Output of a DFT surrogate for possibly hypothetical materials:

| compound | symmetry | system | theory | ionization potential [eV] |
|---|---|---|---|---|
| Cd2V2O7 (cadmium pyrovanadate) | Cc | (010)-oriented surface | ML-r2SCAN+rVV10 | 7.47 |
| POH | Pnma | (121)-oriented surface | ML-r2SCAN+rVV10 | 5.92 |
| Li3PoF | Pm-3m | (111)-oriented surface | ML-r²SCAN | 4.46 |
| K3RbN2F14 | P-1 | (1-20)-oriented surface | ML-r²SCAN | 8.02 |
| CaLaFeVO6 | P1 | (010)-oriented surface | ML-r2SCAN+U | 4.83 |
| CaYAlHfO6 | P-1 | (100) surface | ML-r²SCAN | 6.22 |
| POF3 (phosphoryl trifluoride) | Pnma | (010)-oriented surface | ML-r2SCAN+rVV10 | 9.36 |
| NaSrAsS4 | Ama2 | (100)-oriented surface | ML-r2SCAN+rVV10 | 5.50 |